Machine-learning estimates, not calculations

{"formula": "baddeleyite-type HfO2", "case": "interstitial Cu next to interstitial Li", "xc": "ML-predicted HSE06", "remark": "shallow levels aren't counted", "transition level above valence band (+3/+2) [eV]": 2.11}